Machine-learning estimates, not calculations

Within ML-DFT-r2SCAN, vacancy-assisted diffusion of substitutional S on Se sites in ZnSe (q=0) is found to have a migration barrier of 2.25 eV.

Vacancy-assisted diffusion of substitutional Fe on Si sites in SiC (space group P63mc) (4H, q=+1) was studied in estimated DFT-r2SCAN, where its migration barrier equals 4.84 eV.

Hf migration by the vacancy mechanism in BAs (space group F-43m) (zinc-blende, on B's site, paired with a vacancy of B, charge -2) was studied in ML-estimated DFT-r2SCAN, where its migration barrier equals 3.72 eV.

Bi migration by the interstitial mechanism in ZrO2 (space group P21/c) (monoclinic, charge +3) was studied in ML-DFT-r2SCAN, where its migration barrier equals 2.27 eV.